Surrogate-model predictions

Crystal; Symmetry; Case; Method; Remark; Result
monoclinic HfO2; P21/c; N on O's site next to interstitial N; ML-DFT-HSE06; shallow levels aren't counted; transition level above valence band (+6/+4) 0.53 eV
4H-SiC; -; Te_C-Nᵢ complex; ML-DFT-HSE06; -; binding energy (positive if they attract) (between neutral defects) 1.1 eV
monoclinic ZrO2; P21/c; Fe on Zr's site next to Hf on Zr's site; ML-DFT-HSE06; -; binding energy (positive if they attract) (Fe_Zr(-2) + Hf_Zr(0) → Fe_Zr–Hf_Zr(-2)) 0.02 eV
β-Ga2O3; C2/m; Ti on Ga's site next to interstitial Cu; estimated DFT-HSE06; shallow levels aren't counted; transition level above valence band (+1/-1) 4.11 eV
theta-Al2O3; C2/m; Mo on Al's site next to Zn on Al's site; estimated DFT-HSE06; shallow levels aren't counted; transition level above valence band (+2/+1) 1.46 eV
HfZrO4; Pc; W on Hf's site next to a vacancy of Hf, an ordered alloy; ML-DFT-HSE06; -; binding energy (positive if they attract) (W_Hf(-1) + v_Hf(-4) → W_Hf–v_Hf(-5)) -0.36 eV
β-Si3N4; P63/m; Na on Si's site next to a vacancy of Si; surrogate DFT-HSE06; -; binding energy (positive if they attract) (Na_Si(-2) + v_Si(-2) → Na_Si–v_Si(-4)) -0.1 eV
2H-AlN; -; Ca_Al-Oᵢ complex; estimated DFT-HSE06; -; binding energy (positive if they attract) (Ca_Al(+1) + O_i(+1) → Ca_Al–O_i(+2)) 0.77 eV
zinc-blende InP; -; diffusion of interstitial chromium, +3 charge state; ML-DFT-r2SCAN; -; migration barrier 1.54 eV
alpha-quartz GeO2; P3121; Y on Ge's site next to interstitial vanadium (V, which isn't a vacancy); ML-estimated DFT-HSE06; shallow levels aren't counted; transition level above valence band (+2/+1) 0.72 eV
wurtzite GaN; P6₃mc; Si_N-Vac_Ga complex; estimated DFT-HSE06; -; binding energy (positive if they attract) (between neutral defects) 4.69 eV
cubic GaAs; -; F_As-Vac_Ga complex; ML-DFT-HSE06; -; binding energy (positive if they attract) (Fermi level at the conduction band's bottom) 1.66 eV